Estimated by a model fitted to DFT

- interface between AgMg(110) and berlinite-structured AlPO4(10−12): ML-predicted r2SCAN+rVV10 (remark: this method failed a lab check: a work of adhesion's change between two substrates) work of separation 0.78 J/m²
- LaGa2(10-12) (P6/mmm) on TaRu(101) (P4/mmm): ML-predicted r2SCAN+rVV10 work of separation 2.87 J/m²
- ThNiSn(110) (F-43m) on La2Zr2O7(110) (Fd-3m): ML-predicted r2SCAN+rVV10 work of separation 1.01 J/m²
- R-3m Bi(0001) on P21/c Ba2Bi2O5(10-1): ML-predicted r2SCAN+rVV10 (remark: this method failed a lab check: work of separation) work of separation 0.35 J/m²
- Er(10-10) (P63/mmc) on CaGeN2(110) (I-42d): ML-predicted r2SCAN+rVV10 (remark: this method failed a lab check: work of separation) work of separation 2.78 J/m²
- Ti2AlC(0001) (P63/mmc) on CsPbCl3(110) (Pm-3m): ML-predicted r2SCAN+rVV10 (remark: this method failed a lab check: work of separation) work of separation 1.89 J/m²
- C2/c Y2SiO5(10-1) on P4/ncc Sr3SiO5(101): ML-predicted r2SCAN+rVV10 work of separation 1.51 J/m²
- interface between Sc(0001) and lithium niobate-structured LiTaO3(11−20): ML-predicted r2SCAN+rVV10 (remark: this method failed a lab check: a work of adhesion's change between two substrates) work of separation 2.61 J/m²
- Zr2Ni(211) (I4/mcm) on Ni3S2(10-11) (R32): ML-predicted r2SCAN+rVV10 work of separation 3.62 J/m²
- TiSi2(111) (Fddd) on AgCl(100) (Fm-3m): ML-predicted r2SCAN+rVV10 (remark: this method failed a lab check: work of separation) work of separation 0.9 J/m²
- NiAl(110) on BeO(11−20) (wurtzite structure): ML-predicted r2SCAN+rVV10 (remark: this method failed a lab check: a work of adhesion's change between two substrates) work of separation 0.5 J/m²
- Al(111) (Fm-3m) on SrMg2N2(0001) (P-3m1): ML-predicted r2SCAN+rVV10 (remark: this method failed a lab check: work of separation) work of separation 1.3 J/m²